crystal, method, unrelaxed work of separation W_sep [J m-2]
monolayer ZrSe3 on PtTe, ML-r2SCAN+rVV10, 0.35